Estimates from a network trained on simulations for materials that may not exist:

When the Nb<sub>3</sub>Co/a-ZrO<sub>2</sub> interface is calculated with ML-r²SCAN (remark: a learned potential made the glass; this method failed a lab check), the effective work function (EWF) is 3.9 eV.
When PtBe on amorphous HfO2 is calculated with ML-r²SCAN (remark: a learned potential made the glass; this method failed a lab check), the effective work function (EWF) is 4.1 eV.